## Cu4Au4Y (I4/m)
ML-r2SCAN meta-GGA results
ΔH_f: -0.25 eV per atom

## graphite–1L BiOI interface
ML-r²SCAN+rVV10 results
unrelaxed work of separation W_sep: 0.26 J m⁻²

## rhombohedral CaPoO3 (R3c, #161), calculated at 300 K
ML-r2SCAN meta-GGA results
lattice thermal conductivity without isotope scattering: 3.04 W/mK

## monoclinic NiPtBi4 (P2/m, #10)
ML-r²SCAN+rVV10 results
bare plasma frequency ω_pl: 5.17 eV

## I4/mcm Ta2B(211) on P-4m2 InGaSb2(112) [zincblende (110)]
ML-r²SCAN+rVV10 with HSE06 band edges results
remark: this method failed a lab check
electron barrier height: -0.10 eV

## monoclinic CsHgScTe3 (C2/c, #15)
ML-r2SCAN meta-GGA results
bulk modulus B_0: 20.8 GPa

## glassy Ge0.39Si0.13Te0.28Se0.2
ML-r²SCAN+D3 results
remark: a learned potential made the glass
predicted band gap excluding tail states: 1.20 eV

## amorphous Si76Ta14Y10 oxynitride with 9% N
ML-HSE06 hybrid DFT results
remark: a learned potential made the glass
predicted band gap including tail states: 4.38 eV

## Pr3MgCr (Cmcm)
ML-r²SCAN+rVV10 results
remark: without LO-TO splitting
maximum zone-center phonon frequency (no LO-TO splitting): 203 cm^-1

## interface between PdSn3 and GaAs (110)
ML-r²SCAN with HSE06 band edges results
remark: this method failed a lab check
electron barrier height: 0.78 eV

## amorphous Ge68Si32 oxynitride with 29% N
ML-r²SCAN+rVV10 results
remark: a learned potential made the glass
mass density (ρ): 3.73 g/cm^3

## Mg2Pd3 (C2/m)
ML-r2SCAN meta-GGA results
bulk modulus B_0: 117 GPa

## SrSn0.75Ge0.25O3–AgTaO3 heterointerface, pseudomorphic on SrTiO3(001)
an ML model of a dielectric-dependent hybrid with spin–orbit coupling results
remark: this method failed a lab check
barrier height for electrons going from the first layer to the second layer: 0.10 eV

## P63/mmc Ta2AlC(0001) on R-3m RbNdSe2(10-14)
ML-r²SCAN+rVV10 with HSE06 band edges results
remark: this method failed a lab check; 4f levels left out
electron barrier height: 0.26 eV

## InGaAs (50% In)–In0.5625Al0.3125Ga0.125P heterointerface, pseudomorphic on GaSb(110)
ML-HSE06 with spin–orbit coupling results
remark: this method failed a lab check
barrier height for holes going from the first layer to the second layer: 0.37 eV

## ZnSe/Al0.125Ga0.875P0.8125Sb0.1875 on Si0.4375Ge0.5625(001)
ML-HSE06 with spin–orbit coupling results
remark: this method failed a lab check
barrier height for electrons going from the first layer to the second layer: 0.13 eV

## orthorhombic Ag47BiS24 (001) surface (Amm2, #38)
ML-r2SCAN meta-GGA results
surface formation energy: 0.30 J m⁻²

## monoclinic BRhBr3Cl3 (Cm, #8)
ML-r²SCAN+rVV10 results
rigidity modulus: 7.4 GPa

## Cu (001) on top of α-cristobalite-type SiO2 (101)
ML-r²SCAN+rVV10 with HSE06 band edges results
electron barrier height: 3.66 eV

## tetragonal YFe2Si2 (I4/mmm, #139), Si and Fe on each other's sites, charge: 0
ML-r2SCAN meta-GGA results
E_f (close antisite pair): 2.32 eV

## orthorhombic Bi2TeO5 (100)/trigonal MgO2H2 (0001) interface
ML-r²SCAN+rVV10 with HSE06 band edges results
barrier height for holes going from the film to the substrate: 0.42 eV

## Al0.3125Ga0.6875P0.8125Sb0.1875–AlAsP (18.75% P) heterointerface, pseudomorphic on GaAs(110)
ML-HSE06 with spin–orbit coupling results
remark: this method failed a lab check
barrier height for electrons going from the first layer to the second layer: -0.17 eV

## IrO2 (110)–1L PtTe2 interface
ML-r²SCAN+rVV10 with HSE06 band edges results
remark: this method failed a lab check
electron barrier height: 0.81 eV

## tetragonal LiMg2AlTe4 (I-4, #82)
ML-r2SCAN meta-GGA results
CBM effective mass: 0.42 mₑ